Estimates for ideal, clean interfaces

{"formula": "Fm-3m Rb2PtCl6(111) on Fd-3m Si(111)", "xc": "estimated r2SCAN+rVV10", "W_sep [J/m2]": 1.4}
{"formula": "I4/mcm Mo₅Si₃(110) on a Fd3̄m LaRh₂(111) substrate", "xc": "estimated r2SCAN+rVV10", "W_sep [J/m2]": 3.4}
{"formula": "P3̄1c Ti₆O(0001) on a P6₃/mmc C(0001) substrate", "xc": "estimated r2SCAN+rVV10", "W_sep [J/m2]": 1.94}
{"formula": "P-62m Pt2Ge(10-10) on R-3c AlF3(0001)", "xc": "estimated r2SCAN+rVV10", "remark": "this method failed a lab check: work of separation", "W_sep [J/m2]": 0.4}
{"formula": "P4/mbm Ta₃B₂(111) on a Fm3̄m Fe₃Si(111) substrate", "xc": "estimated r2SCAN+rVV10", "W_sep [J/m2]": 4.78}
{"formula": "C2/m TiO(001) on a Pm3̄m RuAl(110) substrate", "xc": "estimated r2SCAN+rVV10", "W_sep [J/m2]": 3.34}
{"formula": "P6₃/m Nb₃Te₄(101̄0) on a Fm3̄m ScB₁₂(110) substrate", "xc": "estimated r2SCAN+rVV10", "W_sep [J/m2]": 2.38}
{"formula": "P6/mmm LaZn₅(0001) on a P4/mmm MnPt(110) substrate", "xc": "estimated r2SCAN+rVV10", "W_sep [J/m2]": 3.19}
{"formula": "R-3 CaSnO3(0001) on Fddd RuAl2(111)", "xc": "estimated r2SCAN+rVV10", "W_sep [J/m2]": 1.31}
{"formula": "P63/mmc TiSe(10-10) on Fm-3m Ir(111)", "xc": "estimated r2SCAN+rVV10", "W_sep [J/m2]": 3.15}
{"formula": "Pmmn Ag₃Sn(001) on a P4/nmm ZrSiS(001) substrate", "xc": "estimated r2SCAN+rVV10", "W_sep [J/m2]": 0.64}
{"formula": "Pnma SrNbO₃(100) on an I4/mmm TiH₂(101) substrate", "xc": "estimated r2SCAN+rVV10", "W_sep [J/m2]": 1.59}
{"formula": "P21/m MoTe2(001) on P6/mmm LaCu2(10-11)", "xc": "estimated r2SCAN+rVV10", "W_sep [J/m2]": 1.24}
{"formula": "P6₃/mmc Zr(0001) on a P6₄22 TaSi₂(0001) substrate", "xc": "estimated r2SCAN+rVV10", "W_sep [J/m2]": 4.38}
{"formula": "R3̄m MoB₂(101̄1) on a Fm3̄m PbTe(100) substrate", "xc": "estimated r2SCAN+rVV10", "remark": "this method failed a lab check: work of separation", "W_sep [J/m2]": 1.87}
{"formula": "P6₃/mmc Ru(0001) on a Pm3̄m TlBr(110) substrate", "xc": "estimated r2SCAN+rVV10", "remark": "this method failed a lab check: work of separation", "W_sep [J/m2]": 1.05}
{"formula": "Fm-3m Co2FeAl(111) on P-3m1 SrZn2P2(0001)", "xc": "estimated r2SCAN+rVV10", "remark": "this method failed a lab check: work of separation", "W_sep [J/m2]": 3.04}
{"formula": "Pm3̄m ScPd₃(100) on a Pnma Nb₂C(011) substrate", "xc": "estimated r2SCAN+rVV10", "W_sep [J/m2]": 3.19}
{"formula": "P2₁/c NdSe₂(100) on a P4/nmm BiOF(001) substrate", "xc": "estimated r2SCAN+rVV10", "W_sep [J/m2]": 0.63}
{"formula": "P6/mmm YbSi₂(112̄1) on a P6₃/mmc V₂AlC(0001) substrate", "xc": "estimated r2SCAN+rVV10", "W_sep [J/m2]": 3.69}
{"formula": "Pm3̄m LaSn₃(100) on a P4/nmm TaMoN(001) substrate", "xc": "estimated r2SCAN+rVV10", "W_sep [J/m2]": 1.44}
{"formula": "I4/mmm Ca2ZnN2(001) on R-3c TeO3(01-12)", "xc": "estimated r2SCAN+rVV10", "W_sep [J/m2]": 3.1}
{"formula": "P4̄2₁c Pd₄S(100) on a P6₃mc BeO(101̄0) substrate", "xc": "estimated r2SCAN+rVV10", "remark": "this method failed a lab check: work of separation", "W_sep [J/m2]": 0.99}
{"formula": "P3̄m1 Sc₂C(101̄0) on a P6/mmm YGa₂(0001) substrate", "xc": "estimated r2SCAN+rVV10", "W_sep [J/m2]": 2.14}